Calculated results with some random noise added

Compound; System; Theory; Remark; Result
2H-aluminum nitride; complex of a Ge substitutional on Al and an Y substitutional on Al; approximate DFT-HSE06; "the host may rearrange around Ge_Al–Y_Al(-2); some electrons of Ge_Al–Y_Al(-2) may be the host's own; a lower state of Ge_Al–Y_Al(-2) may be missing"; binding energy of the complex for (Ge_Al–Y_Al) (q = -2) formed from Ge_Al (q = -1) + Y_Al (q = 0) + e⁻ (energy cost of separating the pair) 0.54 eV
α-quartz silica; complex of a N substitutional on O and a N substitutional on O; approximate DFT-HSE06; -; binding energy of the complex for (N_O–N_O) (q = -2) formed from N_O (q = -1) + N_O (q = -1) (energy cost of separating the pair) -0.9 eV